{"compound": "Co6Ga", "space_group": "#63", "system": "(221) face", "method": "ML-r²SCAN", "surface energy σ [J m-2]": 2.07}
{"compound": "Mo5Se8", "space_group": "C2/m", "system": "(001) surface", "method": "ML-r2SCAN+rVV10", "surface energy σ [J m-2]": 0.42}
{"compound": "BiOY", "space_group": "#129", "system": "(111) face", "method": "ML-r²SCAN", "surface energy σ [J m-2]": 0.65}
{"compound": "AgCdInMgSe4", "space_group": "#7", "system": "(100) face", "method": "ML-r²SCAN", "surface energy σ [J m-2]": 0.38}
{"compound": "Sc2WSi2", "space_group": "P4/mbm", "system": "(110) surface", "method": "ML-r²SCAN", "surface energy σ [J m-2]": 2.08}
{"compound": "Ba3O7Zr2", "space_group": "#36", "system": "(100) face", "method": "ML-r²SCAN", "surface energy σ [J m-2]": 0.64}
{"compound": "BiSnV2", "space_group": "#187", "system": "(11-20) face", "method": "ML-r²SCAN", "surface energy σ [J m-2]": 1.01}
{"compound": "MgO8RaSi2Sr2", "space_group": "#164", "system": "(01-13) face", "method": "ML-r²SCAN", "surface energy σ [J m-2]": 1.11}
{"compound": "Ce2Ge5Rh3", "space_group": "#72", "system": "(120) face", "method": "ML-r²SCAN", "surface energy σ [J m-2]": 1.26}
{"compound": "C2Ta2Zr", "space_group": "#71", "system": "(105) face", "method": "ML-r²SCAN", "surface energy σ [J m-2]": 2.38}
{"compound": "PdSeS", "space_group": "P-3m1", "system": "(0001) surface", "method": "ML-r2SCAN+D4", "surface energy σ [J m-2]": 0.21}
{"compound": "Br6Cu3MnO18", "space_group": "#2", "system": "(100) face", "method": "ML-r²SCAN", "surface energy σ [J m-2]": 0.20}
{"compound": "magnesium tellurite (MgTeO3)", "space_group": "#173", "system": "(10-11) face", "method": "ML-r2SCAN+rVV10", "surface energy σ [J m-2]": 0.80}
{"compound": "O42Ta2Te3V4W6", "space_group": "#1", "system": "(011) face", "method": "ML-r2SCAN+rVV10", "surface energy σ [J m-2]": 0.93}
{"compound": "CaAu2In", "space_group": "P63/mmc", "system": "(10-12) surface", "method": "ML-r²SCAN", "surface energy σ [J m-2]": 0.83}
{"compound": "La4Pd12In", "space_group": "Im-3m", "system": "(211) surface", "method": "ML-r²SCAN", "surface energy σ [J m-2]": 1.23}